Values estimated by a neural network for real and hypothetical materials (not calculations):

## amorphous SiO2/HfO2 with an oxide layer of 75% Nb and 25% W
ML-DFT-r2SCAN results
remark: a learned potential made the glass; this method failed a lab check; the HfO2 is largely crystalline
V$_t$ shift: -0.226 V

## amorphous SiO2/HfO2 with an oxide layer of 50% Pb and 50% Sc
ML-DFT-r2SCAN results
remark: a learned potential made the glass; this method failed a lab check; the HfO2 is largely crystalline
V$_t$ shift: -0.571 V

## a-SiO$_2$/a-HfO$_2$ interface with Tl–Lu oxide interlayer (cation ratio 75:25)
ML-DFT-r2SCAN results
remark: a learned potential made the glass; this method failed a lab check; the HfO2 is largely crystalline
V$_t$ shift: -0.972 V

## a-SiO$_2$/a-HfO$_2$ interface with U–Te oxide interlayer (cation ratio 75:25)
ML-DFT-r2SCAN results
remark: a learned potential made the glass; this method failed a lab check; the HfO2 is largely crystalline
V$_t$ shift: -0.391 V

## a-SiO$_2$/a-HfO$_2$ interface with Pr–Ti oxide interlayer (cation ratio 50:50)
ML-DFT-r2SCAN results
remark: a learned potential made the glass; this method failed a lab check; the HfO2 is largely crystalline
V$_t$ shift: -0.325 V

## a-SiO$_2$/a-HfO$_2$ interface with Al–Po oxide interlayer (cation ratio 50:50)
ML-DFT-r2SCAN results
remark: a learned potential made the glass; this method failed a lab check; the HfO2 is largely crystalline
V$_t$ shift: -0.600 V

## a-SiO$_2$/a-HfO$_2$ interface with Be–Tb oxide interlayer (cation ratio 75:25)
ML-DFT-r2SCAN results
remark: a learned potential made the glass; this method failed a lab check; the HfO2 is largely crystalline
V$_t$ shift: -0.086 V

## amorphous SiO2/HfO2 with an oxide layer of 50% Dy and 50% Lu
ML-DFT-r2SCAN results
remark: a learned potential made the glass; this method failed a lab check; the HfO2 is largely crystalline
V$_t$ shift: -0.309 V

## amorphous SiO2/HfO2 with an oxide layer of 50% Ho and 50% Pr
ML-DFT-r2SCAN results
remark: a learned potential made the glass; this method failed a lab check; the HfO2 is largely crystalline
V$_t$ shift: -0.489 V

## a-SiO$_2$/a-HfO$_2$ interface with Rb–Tl oxide interlayer (cation ratio 50:50)
ML-DFT-r2SCAN results
remark: a learned potential made the glass; this method failed a lab check; the HfO2 is largely crystalline
V$_t$ shift: -1.617 V

## a-SiO$_2$/a-HfO$_2$ interface with Li–Sr oxide interlayer (cation ratio 50:50)
ML-DFT-r2SCAN results
remark: a learned potential made the glass; this method failed a lab check; the HfO2 is largely crystalline
V$_t$ shift: -1.048 V

## a-SiO$_2$/a-HfO$_2$ interface with Al–U oxide interlayer (cation ratio 75:25)
ML-DFT-r2SCAN results
remark: a learned potential made the glass; this method failed a lab check; the HfO2 is largely crystalline
V$_t$ shift: 0.090 V

## amorphous SiO2/HfO2 with an oxide layer of 75% Rb and 25% Ho
ML-DFT-r2SCAN results
remark: a learned potential made the glass; this method failed a lab check; the HfO2 is largely crystalline
V$_t$ shift: -1.709 V

## a-SiO$_2$/a-HfO$_2$ interface with Ti–La oxide interlayer (cation ratio 75:25)
ML-DFT-r2SCAN results
remark: a learned potential made the glass; this method failed a lab check; the HfO2 is largely crystalline
V$_t$ shift: -0.219 V

## a-SiO$_2$/a-HfO$_2$ interface with Sc–Ge oxide interlayer (cation ratio 75:25)
ML-DFT-r2SCAN results
remark: a learned potential made the glass; this method failed a lab check; the HfO2 is largely crystalline
V$_t$ shift: -0.119 V

## amorphous SiO$_2$/HfO$_2$ with a mixed-oxide dipole layer (50% Mg, 50% W, 3.6×10¹⁴ cations/cm²)
ML-DFT-r2SCAN results
remark: a learned potential made the glass; this method failed a lab check; the HfO2 is largely crystalline
V$_t$ shift: -0.200 V

## a-SiO$_2$/a-HfO$_2$ interface with Eu–Sr oxide interlayer (cation ratio 50:50)
ML-DFT-r2SCAN results
remark: a learned potential made the glass; this method failed a lab check; the HfO2 is largely crystalline
V$_t$ shift: -0.844 V

## amorphous SiO2/HfO2 with an oxide layer of 75% Tc and 25% La
ML-DFT-r2SCAN results
remark: a learned potential made the glass; this method failed a lab check; the HfO2 is largely crystalline
V$_t$ shift: -0.355 V

## amorphous SiO2/HfO2 with an oxide layer of 50% Ge and 50% Sm
ML-DFT-r2SCAN results
remark: a learned potential made the glass; this method failed a lab check; the HfO2 is largely crystalline
V$_t$ shift: -0.263 V

## amorphous SiO2/HfO2 with an oxide layer of 50% Ga and 50% Ra
ML-DFT-r2SCAN results
remark: a learned potential made the glass; this method failed a lab check; the HfO2 is largely crystalline
V$_t$ shift: -0.662 V

## a-SiO$_2$/a-HfO$_2$ interface with In–B oxide interlayer (cation ratio 75:25)
ML-DFT-r2SCAN results
remark: a learned potential made the glass; this method failed a lab check; the HfO2 is largely crystalline
V$_t$ shift: -0.133 V

## a-SiO$_2$/a-HfO$_2$ interface with W–Y oxide interlayer (cation ratio 75:25)
ML-DFT-r2SCAN results
remark: a learned potential made the glass; this method failed a lab check; the HfO2 is largely crystalline
V$_t$ shift: -0.220 V

## amorphous SiO2/HfO2 with an oxide layer of 50% Lu and 50% V
ML-DFT-r2SCAN results
remark: a learned potential made the glass; this method failed a lab check; the HfO2 is largely crystalline
V$_t$ shift: -0.120 V

## a-SiO$_2$/a-HfO$_2$ interface with Ga–Nb oxide interlayer (cation ratio 75:25)
ML-DFT-r2SCAN results
remark: a learned potential made the glass; this method failed a lab check; the HfO2 is largely crystalline
V$_t$ shift: 0.091 V

## a-SiO$_2$/a-HfO$_2$ interface with Ba–Lu oxide interlayer (cation ratio 75:25)
ML-DFT-r2SCAN results
remark: a learned potential made the glass; this method failed a lab check; the HfO2 is largely crystalline
V$_t$ shift: -1.128 V

## amorphous SiO2/HfO2 with an oxide layer of 75% Ge and 25% Nb
ML-DFT-r2SCAN results
remark: a learned potential made the glass; this method failed a lab check; the HfO2 is largely crystalline
V$_t$ shift: -0.105 V

## a-SiO$_2$/a-HfO$_2$ interface with Sn–Ba oxide interlayer (cation ratio 75:25)
ML-DFT-r2SCAN results
remark: a learned potential made the glass; this method failed a lab check; the HfO2 is largely crystalline
V$_t$ shift: -0.442 V

## a-SiO$_2$/a-HfO$_2$ interface with Ca–W oxide interlayer (cation ratio 50:50)
ML-DFT-r2SCAN results
remark: a learned potential made the glass; this method failed a lab check; the HfO2 is largely crystalline
V$_t$ shift: -0.493 V

## amorphous SiO$_2$/HfO$_2$ with a mixed-oxide dipole layer (50% Nb, 50% Y, 3.6×10¹⁴ cations/cm²)
ML-DFT-r2SCAN results
remark: a learned potential made the glass; this method failed a lab check; the HfO2 is largely crystalline
V$_t$ shift: -0.198 V

## a-SiO$_2$/a-HfO$_2$ interface with Gd–Na oxide interlayer (cation ratio 75:25)
ML-DFT-r2SCAN results
remark: a learned potential made the glass; this method failed a lab check; the HfO2 is largely crystalline
V$_t$ shift: -0.849 V

## amorphous SiO$_2$/HfO$_2$ with a mixed-oxide dipole layer (50% Ca, 50% C, 3.6×10¹⁴ cations/cm²)
ML-DFT-r2SCAN results
remark: a learned potential made the glass; this method failed a lab check; the HfO2 is largely crystalline
V$_t$ shift: -0.741 V

## amorphous SiO2/HfO2 with an oxide layer of 50% B and 50% Sn
ML-DFT-r2SCAN results
remark: a learned potential made the glass; this method failed a lab check; the HfO2 is largely crystalline
V$_t$ shift: -0.084 V